Estimates from a network trained on simulations for known or invented materials:

ML-r2SCAN run on La3RuPb [Cmcm] finished: heat of formation = -0.49 eV/atom
ML-r2SCAN run on Sc2Mg2Zn [I4/mmm] finished: incompressibility = 56 GPa
ML-HSE06 + spin-orbit coupling run on In0.125Ga0.875As0.9375P0.0625/In0.25Al0.75P on GaSb(001) (remark: this method failed a lab check) finished: valence band discontinuity ΔE_v (positive if higher in the first layer) = 0.61 eV
ML-r2SCAN run on Sc3O3N [P-6] finished: electron effective mass = 0.82 m_0
ML-r2SCAN run on monoclinic OsRu3P4 [Pm], (210) slab finished: E_surf = 1.67 J/m²
ML-r2SCAN+U, with HSE06's ε∞ run on rhombohedral FeCuO2 [R-3m] finished: low-frequency dielectric constant = 14.2
ML-r2SCAN run on tetragonal Rh5NbSi4 [P4/mmm] finished: rigidity modulus = 112 GPa
an ML model of the study of adsorption in HSE06 (starting from r2SCAN's structures) run on tetragonal FeBiLa2Br3 [P4/mmm], (112) slab finished: adsorption energy E_ads of N at the HSE06 level = -0.37 eV
ML-r2SCAN and HSE06 run on La11In5O24 [C2] finished: low-frequency dielectric constant = 17.3
ML-r2SCAN run on tetragonal Ru3Fe2Ta2 [I4/mmm] finished: incompressibility = 241 GPa
ML-r2SCAN+rVV10 run on TiN(001) on Al2O3(0001) (corundum structure) (remark: this method failed a lab check) finished: interfacial cleavage energy = 1.09 J/m²
ML-r2SCAN+rVV10 run on amorphous Hf48Si31Zr21 oxide (remark: a learned potential made the glass) finished: E = 113 GPa
ML-r2SCAN run on orthorhombic MgPtS [Pca2_1], (100) slab, from the bulk band edges finished: ionization potential = 4.60 eV
ML-r2SCAN with hybrid band edges run on Sn0.9Al0.1O1.95–4H-SiC interface (remark: a learned potential made the glass; this method failed a lab check) finished: CBO (insulator relative to the semiconductor) = -1.85 eV
ML-r2SCAN+rVV10 with HSE06 band edges run on R-3m Bi4Te3(10-14) on P-3m1 BaMg2P2(0001) finished: valence band discontinuity ΔE_v (positive if higher in the film) = 0.73 eV
ML-r2SCAN run on Y5Mn2Bi [I4/mcm], Bi and Mn on each other's sites, charge: 0 finished: close anti-site pair energy = 0.86 eV
ML-r2SCAN run on hexagonal Ga3Rh2Sr [P6/mmm] finished: plasma energy = 4.53 eV
ML-r2SCAN run on tetragonal CdAg2GeSe4 [I-42m], neutral vacancy on the germanium sublattice (VGe), in the germanium-rich limit finished: ΔE_f = 3.17 eV
ML-HSE06 run on rhombohedral La2SnTe4 [R3m] finished: estimated band-gap energy = 1.10 eV
ML-r2SCAN run on tetragonal ZnBe2CuNi3 [I4mm] finished: heat of formation = -0.26 eV/atom
ML-r2SCAN run on Nd3Rh3Si [Cmcm], neutral Rh vacancy, Rh-rich finished: ΔE_f = 1.73 eV
ML-r2SCAN run on monoclinic In4TlGd3O12 [Pc] finished: estimated band-gap energy = 2.04 eV
ML-r2SCAN+rVV10 run on Li(NH3)Cl [I213] finished: effective mass (holes) = 5.4 m_0
ML-r2SCAN run on cubic MnAgGe4S8 [F-43m] (remark: without LO-TO splitting) finished: maximum zone-center phonon frequency (no LO-TO splitting) = 350 cm^-1